ML-r2SCAN with HSE06 band edges predicts that the O self-interstitial (Oᵢ) in OSeZn₂ (space group P4̄m2, tetragonal) (defect formation energy minimized over growth conditions) (remark: further charges may be stable) has a formation energy at the VBM for charge state +1 of 1.43 eV. ML-r2SCAN with HSE06 band edges gives a H interstitial defect (Hᵢ) in BeIn₂S₄Si (space group P2/c, monoclinic) (defect formation energy minimized over growth conditions) (remark: further charges may be stable) a formation energy at the VBM for charge state +1 of 0.58 eV. ML-r2SCAN with HSE06 band edges gives an O vacancy defect (Vac(O)) in BaMgNdO₆Ta (space group Pc, monoclinic) (defect formation energy minimized over growth conditions) (remark: further charges may be stable) a formation energy at the VBM for charge state +1 of -2.52 eV. ML-r2SCAN with HSE06 band edges gives Th on Ca's site in SrCaO2 (space group R32) (in the growth that favours it most) (remark: further charges may be stable) a formation energy at the VBM for charge state +1 of -2.68 eV. ML-r2SCAN with HSE06 band edges gives a substitutional F impurity at the Se site (F(Se)) in fischesserite Ag₃AuSe₂ (defect formation energy minimized over growth conditions) (remark: further charges may be stable) a formation energy at the VBM for charge state +1 of 0.53 eV. ML-r2SCAN with HSE06 band edges predicts that a substitutional Ge impurity at the As site (Ge(As)) in aluminum arsenide (space group F4̄3m, cubic) (defect formation energy minimized over growth conditions) (remark: further charges may be stable) has a formation energy at the VBM for charge state +1 of 1.06 eV. ML-r2SCAN with HSE06 band edges predicts that a substitutional F impurity at the O site (F(O)) in B₆Ba₆HfO₁₈Sr (space group R3̄, rhombohedral) (defect formation energy minimized over growth conditions) (remark: further charges may be stable) has a formation energy at the VBM for charge state +1 of -2.81 eV. ML-r2SCAN with HSE06 band edges gives a H interstitial defect (Hᵢ) in Cu₂SSiTe₃Zn (space group Cm, monoclinic) (defect formation energy minimized over growth conditions) (remark: further charges may be stable) a formation energy at the VBM for charge state +1 of 1.46 eV.